Estimates for ideal, clean interfaces

{"compound": "Fm3̄m Ag(111)/F4̄3m CuI(110)", "method": "ML-r2SCAN+rVV10", "remark": "this method failed a lab check: work of separation", "W_sep [J/m²]": 0.63}
{"compound": "P6₃/mmc TaS₂(0001)/P6₃/mmc InSe(0001)", "method": "ML-r2SCAN+rVV10", "remark": "this method failed a lab check: work of separation", "W_sep [J/m²]": 0.28}
{"compound": "Pm3̄m ZrRh₃(100)/Fd3̄m Ge(110)", "method": "ML-r2SCAN+rVV10", "remark": "this method failed a lab check: work of separation", "W_sep [J/m²]": 4.14}
{"compound": "Fd3̄m Bi₂Ru₂O₇(111)/P4/mmm FeNi(100)", "method": "ML-r2SCAN+rVV10", "W_sep [J/m²]": 3.08}
{"compound": "Ir(111) on YB6(111) (calcium hexaboride structure)", "method": "ML-r2SCAN+rVV10", "remark": "this method has passed no lab check, and failed one on pairs that react", "W_sep [J/m²]": 3.53}
{"compound": "Fm3̄m Pb(100)/Im3̄m K(100)", "method": "ML-r2SCAN+rVV10", "W_sep [J/m²]": 0.69}
{"compound": "Cmc21 Sr2Nb2O7(010) on Immm Sr2PdO3(001)", "method": "ML-r2SCAN+rVV10", "W_sep [J/m²]": 1.04}
{"compound": "C2/m TaSb2(001) on Cmcm BaCu4S3(021)", "method": "ML-r2SCAN+rVV10", "remark": "this method failed a lab check: work of separation", "W_sep [J/m²]": 1.88}
{"compound": "R-3m KSmS2(10-14) on Pnma CsPbBr3(010)", "method": "ML-r2SCAN+rVV10", "W_sep [J/m²]": 0.6}
{"compound": "Fm3̄m ZrN(100)/I4/mcm Zr₂Ni(211)", "method": "ML-r2SCAN+rVV10", "W_sep [J/m²]": 2.99}
{"compound": "Fm3̄m Yb(100)/P3̄1m Ta₂N(0001)", "method": "ML-r2SCAN+rVV10", "W_sep [J/m²]": 2.64}
{"compound": "Fm-3m Al(111) on P4/mmm FePt(001)", "method": "ML-r2SCAN+rVV10", "W_sep [J/m²]": 4.56}
{"compound": "P6₃/mmc AuSn(101̄0)/Cmmm Ta₅B₆(010)", "method": "ML-r2SCAN+rVV10", "W_sep [J/m²]": 2.05}
{"compound": "Fd3̄m LaRh₂(110)/P3̄m1 Ta₂C(0001)", "method": "ML-r2SCAN+rVV10", "W_sep [J/m²]": 4.59}
{"compound": "R-3c LaCuO3(11-20) on Pnnm CaBr2(110)", "method": "ML-r2SCAN+rVV10", "remark": "this method failed a lab check: work of separation", "W_sep [J/m²]": 0.74}
{"compound": "R3̄m Ti₅Al₂C₃(0001)/P6₃/mmc WS₂(0001)", "method": "ML-r2SCAN+rVV10", "remark": "this method failed a lab check: work of separation", "W_sep [J/m²]": 2.43}
{"compound": "Pm3̄m YMg(100)/Fm3̄m Al(111)", "method": "ML-r2SCAN+rVV10", "W_sep [J/m²]": 2.41}
{"compound": "Fd-3m LiGa(110) on Fd-3m YRh2(110)", "method": "ML-r2SCAN+rVV10", "W_sep [J/m²]": 2.72}
{"compound": "R3̄m PdCoO₂(0001)/Pnnm PtGe₂(010)", "method": "ML-r2SCAN+rVV10", "W_sep [J/m²]": 3.8}
{"compound": "P6₃mc MoN(101̄0)/P4₂/nmc ZrO₂(001)", "method": "ML-r2SCAN+rVV10", "remark": "this method failed a lab check: work of separation", "W_sep [J/m²]": 2.06}
{"compound": "Fd-3m Lu2Ti2O7(110) on P-3m1 AgScSe2(0001)", "method": "ML-r2SCAN+rVV10", "W_sep [J/m²]": 0.88}
{"compound": "Fm-3m Rh2P(110) on P63mc MoN(10-11)", "method": "ML-r2SCAN+rVV10", "W_sep [J/m²]": 3}
{"compound": "P6₃/mmc Ru(101̄0)/Fm3̄m Ir(110)", "method": "ML-r2SCAN+rVV10", "W_sep [J/m²]": 5.43}
{"compound": "I4/mcm Pt3Ge(112) on Fd-3m Si(110)", "method": "ML-r2SCAN+rVV10", "remark": "this method failed a lab check: work of separation", "W_sep [J/m²]": 3.51}